Learned estimates of DFT results for known or invented materials.

Within ML-HSE06 + spin-orbit coupling, the GaAs<sub>0.4375</sub>P<sub>0.375</sub>Sb<sub>0.1875</sub>/In<sub>0.0625</sub>Ga<sub>0.9375</sub>As<sub>0.875</sub>P<sub>0.125</sub> heterojunction, (001) orientation, at the in-plane lattice constant of Si<sub>0.5</sub>Ge<sub>0.5</sub> (remark: this method failed a lab check) is found to have a conduction-band offset (second layer minus the first layer) of -0.19 eV. the In<sub>0.375</sub>Al<sub>0.625</sub>N/In<sub>0.125</sub>Al<sub>0.3125</sub>Ga<sub>0.5625</sub>N heterojunction, (10−10) orientation, at the in-plane lattice constant of In<sub>0.1875</sub>Ga<sub>0.8125</sub>N was studied in ML-HSE06 + spin-orbit coupling (remark: this method failed a lab check), where its conduction-band offset (second layer minus the first layer) equals 0.25 eV.